Properties predicted by machine learning for materials that may not exist (not first-principles results)

[ML-DFT-r2SCAN] Ir5In3 (Pmm2): density of states at the Fermi level = 0.606 per eV per atom
[ML-DFT-r2SCAN] LiSr2Si3 (Fddd, No. 70): density of states at the Fermi level = 0.081 per eV per atom
[ML-DFT-r2SCAN] ZrCo6Ge5 (Cmmm, No. 65): density of states at the Fermi level = 0.357 per eV per atom
[ML-DFT-r2SCAN] Ge2MgIr3Ga4 (P-4m2, No. 115): density of states at the Fermi level = 0.351 per eV per atom
[ML-DFT-r2SCAN] Mg17Zn6InAg12Pd2 (I4/m, No. 87): density of states at the Fermi level = 0.247 per eV per atom
[ML-DFT-r2SCAN] EuMg2Sc2Ti8Ga2 (C2, No. 5): density of states at the Fermi level = 0.85 per eV per atom
[ML-DFT-r2SCAN] AgSiSb (P2_1/c, No. 14): density of states at the Fermi level = 0.0524 per eV per atom
[ML-DFT-r2SCAN] Zr5As4O (Immm, No. 71): density of states at the Fermi level = 0.417 per eV per atom
[ML-DFT-r2SCAN] Mn9Al2SiMo6 (R-3m, No. 166): density of states at the Fermi level = 0.600 per eV per atom
[ML-DFT-r2SCAN] SrZn3Ge2 (C2/m, No. 12): density of states at the Fermi level = 0.194 per eV per atom
[ML-DFT-r2SCAN] TiVB2 (P21/m): density of states at the Fermi level = 0.422 per eV per atom
[ML-DFT-r2SCAN] CaPdAuGa2 (I-4m2): density of states at the Fermi level = 0.455 per eV per atom
[ML-r2SCAN+rVV10] Sc3GeBi7Te3 (C2/m): density of states at the Fermi level = 0.298 per eV per atom
[ML-DFT-r2SCAN] Mn2Ir (Cmcm): density of states at the Fermi level = 0.432 per eV per atom
[ML-DFT-r2SCAN] MgMn4Ga10Hg (P2/m, No. 10): density of states at the Fermi level = 0.371 per eV per atom
[ML-DFT-r2SCAN] Nb2Pd6C (Fm-3m, No. 225): density of states at the Fermi level = 0.84 per eV per atom
[ML-DFT-r2SCAN] HgPtRhZn (F-43m): density of states at the Fermi level = 0.272 per eV per atom
[ML-r2SCAN+rVV10] Y3SbSe2 (P-3m1, No. 164): density of states at the Fermi level = 0.406 per eV per atom
[ML-DFT-r2SCAN] Sc2BeSe (Cmcm, No. 63): density of states at the Fermi level = 0.601 per eV per atom
[ML-DFT-r2SCAN] ScHf2Ga2 (P4/mbm, No. 127): density of states at the Fermi level = 0.78 per eV per atom
[ML-DFT-r2SCAN] In5Au4Al (P4/mmm, No. 123): density of states at the Fermi level = 0.355 per eV per atom
[ML-DFT-r2SCAN] PtGaSn (F-43m, No. 216): density of states at the Fermi level = 0.308 per eV per atom
[ML-DFT-r2SCAN] HfTi3Ni3Ir (P3, No. 143): density of states at the Fermi level = 0.75 per eV per atom
[ML-DFT-r2SCAN] TiRh3 (Cm, No. 8): density of states at the Fermi level = 0.74 per eV per atom